Surrogate-model predictions for real and hypothetical materials (not calculations):

Calculations on I3Li4Na2O18Sc3 (R3, no. 146) with ML-r2SCAN yield a shear modulus μ of 60 GPa.
With ML-r²SCAN+U, we obtain for F8In2Mg (I-42m, no. 121) (absolute temperature 300 K) an isotopically pure κph of 3.9 W/mK.
Calculations on the (10-17) surface of Sc3C (R-3m) with ML-r2SCAN yield a surface energy σ of 1.28 J/m^2.
With ML-r2SCAN, we obtain for neutral Vac_Si in CaMn2Si (P6_3/mmc, no. 194) (μ_Si at the Si-rich limit) an energy of formation of 2.93 eV.
Calculations on P63/mmc NiAs(10-10) on Cmcm TiSi2(010) with ML-r²SCAN+rVV10 (remark: this method failed a lab check) yield an ideal work of separation of 2.33 J/m^2.
Calculations on the interface of In0.4375Ga0.5625As0.1875P0.8125 with Al0.6875Ga0.3125As0.6875Sb0.3125, strained to GaAs (001) with ML-HSE06 + spin-orbit coupling (remark: this method failed a lab check) yield a valence band offset ΔEv (positive if lower in the second layer) of -0.53 eV.
Calculations on Li3NaS2 (P-3m1, no. 164) with ML-r2SCAN yield a shear modulus μ of 29.9 GPa.
With ML-r²SCAN+rVV10, from the Fermi surface, we obtain for Ti5NaTe4 (I4/m) a directionally averaged Drude plasma energy of 1.55 eV.